# Output of a DFT surrogate for materials that may not exist (not calculations)

We ran ML-r2SCAN on Fr$_3$O$_{16}$Rb$_4$Zr (P$\bar{1}$) and found that its average electron effective mass is 12 m_0.

When a (001) slab of As$_2$BaO$_8$Si (C2/m) is calculated with ML-r2SCAN, the surface formation energy is 0.8 J/m².

When a PtGa$_2$ contact on c-BN(001) is calculated with ML-r²SCAN with HSE06 band edges (remark: this method failed a lab check), the electron barrier height is 3.3 eV.

When Dy2CO (C2/c) is calculated with ML-r2SCAN, the compression modulus is 146 GPa.

When Al$_2$Ca$_3$Sn$_3$ (Pnma) is calculated with ML-r2SCAN, the compression modulus is 46 GPa.

When Al0.5625Ga0.4375As/Al0.25Ga0.75As on GaAs(110) is calculated with ML-HSE06 + spin-orbit coupling (remark: this method failed a lab check), the conduction band offset ΔE$_c$ (positive if lower in Al$_{0.5625}$Ga$_{0.4375}$As) is -0.2 eV.

When the Te(10$\bar{1}$0)/BAs(111)A heterojunction, coincidence cell 2 is calculated with ML-r²SCAN+rVV10 with HSE06 band edges, the valence band offset ΔE$_v$ (positive if lower in BAs) is 0.5 eV.

We ran ML-r2SCAN on the neutral point defect V$_{Si}$ in Nb$_6$Si$_4$Zn$_3$Zr$_3$ (P4mm) (Si-rich limit) and found that its energy of formation is 3.7 eV.

We ran ML-r²SCAN+rVV10 on a (221) slab of AgCuPd$_2$ (P4/mmm) and found that its surface formation energy is 1.8 J/m².

We ran ML-r²SCAN+U on Sc2VO4 (C2/m) and found that its predicted energy gap is 1.8 eV.

When the neutral point defect V$_{O}$ in O$_6$PbSb$_2$ (P$\bar{3}$1m) (O-rich limit) is calculated with ML-r2SCAN, the energy of formation is 3.8 eV.

We ran ML-r²SCAN+rVV10 with HSE06 band edges on TiS$_3$ monolayer/Rh(111) (remark: this method failed a lab check) and found that its electron barrier height is 0.2 eV.